These calculated values have been blurred a little, so none is exact

Ti (P63/mmc), Sn migration by the vacancy mechanism, hcp, on Ti's site, paired with a vacancy of Ti | approximate r2SCAN | hopping barrier for long-range diffusion (within the (0 0 1) plane): 0.67 eV
4H-SiC (P63mc), C_Si-O_i pair | approximate HSE06 (remark: C_Si–O_i(+3) can rearrange into a lower defect; the host may rearrange around C_Si–O_i(+3); C_Si–O_i(+1) can rearrange into a lower defect; C_Si–O_i can rearrange into a lower defect) | E(+3/+1) − E_VBM: 0.45 eV
hafnon, HfSiO4, F_O-Si_Hf pair | approximate HSE06 | charge-conserving binding energy for F_O(+1) + Si_Hf(-2) → F_O–Si_Hf(-1): 2.06 eV
bulk 2H-WSe2, vacancy-assisted S on Se sites (with V_Se) [0] | approximate r2SCAN | migration barrier (within the (0 0 1) plane): 3.12 eV
HfO2 (Pca21), migration of interstitial S, polar orthorhombic, charge +2 | approximate r2SCAN | migration barrier (along [0 0 1]): 0.71 eV
BN (F-43m), Be_B-Be_B pair | approximate HSE06 | binding energy of the complex formed via Be_B(-1) + Be_B(-1) → Be_B–Be_B(-2): -0.58 eV
monoclinic ZrO2, Cl on O's site next to Sr on Zr's site | approximate HSE06 (remark: the host may rearrange around Cl_O(+3); the host may rearrange around Sr_Zr(0)) | complex binding energy for total charge +3: 1.4 eV
crystalline InGaZnO4, with Ga and Zn ordered in rows, complex of a vacant gallium site and an extra, interstitial hydrogen atom | approximate HSE06 (remark: the host may rearrange around v_Ga–H_i(0); the host may rearrange around v_Ga(0); v_Ga can rearrange into a lower defect) | binding energy (positive if they attract) (between neutral defects): 2.97 eV